# ML estimates for real and hypothetical materials (not calculations)

Task: estimate the ML-HSE06 result for Co1 Hf1 Mg3 Mo1 N6 (#146).
Answer: estimated energy band gap 1.57 eV

Task: estimate the ML-r2SCAN result for Ti6BN5 (Pm-3m).
Answer: G 192 GPa

Q: What does ML-HSE06 with spin–orbit coupling give for the Al<sub>0.25</sub>Ga<sub>0.75</sub>As<sub>0.4375</sub>P<sub>0.5625</sub>–Al<sub>0.875</sub>Ga<sub>0.125</sub>As<sub>0.4375</sub>P<sub>0.5625</sub> heterointerface, (001) orientation, at the in-plane lattice constant of GaAs (remark: this method failed a lab check)?
A: The valence-band offset (Al<sub>0.25</sub>Ga<sub>0.75</sub>As<sub>0.4375</sub>P<sub>0.5625</sub> minus Al<sub>0.875</sub>Ga<sub>0.125</sub>As<sub>0.4375</sub>P<sub>0.5625</sub>) is 0.38 eV.

Q: What does ML-HSE06 with spin–orbit coupling give for InAs0.4375P0.5625/In0.6875Ga0.3125As0.5P0.5 on GaAs0.125Sb0.875(001) (remark: this method failed a lab check)?
A: The valence-band offset (InAs<sub>0.4375</sub>P<sub>0.5625</sub> minus In<sub>0.6875</sub>Ga<sub>0.3125</sub>As<sub>0.5</sub>P<sub>0.5</sub>) is -0.14 eV.

Q: What does ML-r²SCAN+rVV10 with HSE06 band edges give for the cubic barium fluoride (111)/rhombohedral sodium yttrium sulfide (0001) heterojunction?
A: The valence-band offset (BaF<sub>2</sub> minus NaYS<sub>2</sub>) is -4.14 eV.

Q: What does ML-HSE06+D3 give for GeB (F-43m)?
A: The static dielectric constant ε<sub>0</sub> is 12.1.

Task: estimate the ML-r²SCAN+rVV10 with HSE06 band edges result for the 6H silicon carbide (0001)A/orthorhombic ScAlN<sub>2</sub> (100) [wurtzite (11-20)] heterojunction.
Answer: valence-band offset (SiC minus ScAlN<sub>2</sub>) 1.07 eV

Q: What does ML-HSE06 give for Ac2 K3 O12 Pr1 Sn1 Sr3 (#2) (remark: 4f levels left out)?
A: The estimated energy band gap is 3.83 eV.